Learned estimates of DFT results for known or invented materials

1. K2NaInBr4(110) (space group P2/m): ML-r2SCAN+rVV10 surface energy σ 0.24 J m⁻²
2. a-SiNbYOxNy (Si:Nb:Y = 52:41:7, O:N = 79:21): ML-DFT (r2SCAN) (remark: a learned potential made the glass) static dielectric constant 11.7